Approximate values: calculated results with some random noise added.

In the case of BiF3 (100) covered by SrSn2As2 (0001) (remark: this method failed a lab check: a barrier's change between two metals on one substrate), the n-type barrier height from approximate r²SCAN+rVV10 with HSE06 band edges is about 1.0 eV.
According to approximate r²SCAN with hybrid band edges, the conduction-band offset ΔEc (barrier for electrons) for amorphous Be0.6Ge0.4O1.2N0.13 on an InAs substrate (remark: a learned potential made the glass; this method failed its lab check) equals about 2.6 eV.
The approximate r²SCAN with HSE06 band edges prediction for the n-type barrier height of a Nb/GaAs (110) stack (remark: this method failed a lab check: a barrier's change between two contacts on one III–V crystal; this method failed a lab check: a barrier's change between two nitrides or other such compounds on Si or Ge) is about 1.04 eV.
Approximate r²SCAN+rVV10 with HSE06 band edges puts the n-type barrier height for LaCuOSe (100) covered by CoGa (110) (remark: this method failed a lab check: a barrier's change between two metals on one substrate) at about 0.98 eV.
With exchange and correlation described by approximate r²SCAN+rVV10 with HSE06 band edges, the n-type barrier height for rhombohedral CuAlO2 (01-12) covered by Dy (10-10) (remark: this method failed a lab check: a barrier's change between two metals on one substrate; 4f levels left out) is 0.69 eV.
Method: approximate r²SCAN with HSE06 band edges; property: n-type barrier height; structure: a Gd/CdS (0001) stack (remark: this method failed a lab check: a barrier's change between two contacts on one III–V crystal; this method failed a lab check: a barrier's change between two nitrides or other such compounds on Si or Ge; 4f levels left out); value: about -0.43 eV.
For a film of Pt3Sn (111) on GaN (11−20) (wurtzite structure), the n-type barrier height expected from approximate r²SCAN+rVV10 with HSE06 band edges is 1.59 eV.
Q: What is the approximate r²SCAN+rVV10 with HSE06 band edges n-type barrier height for a film of Ir (111) on Sc2O3 (110) (bixbyite structure)? A: about 2.02 eV.
Applied to amorphous Lu2Zn2O5 on a Si substrate (remark: a learned potential made the glass; this method failed its lab check), approximate r²SCAN with hybrid band edges gives the conduction-band offset ΔEc (barrier for electrons) as about 1.04 eV.
This section concerns TaSe2/HfS2 monolayer (remark: this method failed a lab check: a barrier's change between two contacts, against spectra), whose n-type barrier height in approximate r²SCAN+rVV10 with HSE06 band edges is about 1.2 eV.
For a system consisting of GaSb (100) covered by Pd3Sn (100) (remark: this method failed a lab check: a barrier's change between two metals on one substrate), the approximate r²SCAN+rVV10 with HSE06 band edges n-type barrier height is 0.64 eV.
The value we adopt for the approximate r²SCAN+rVV10 with HSE06 band edges n-type barrier height of SiO2 (100) (P4_12_12) covered by Co2FeSi (110) (remark: this method failed a lab check: a barrier's change between two metals on one substrate) is 3.8 eV.
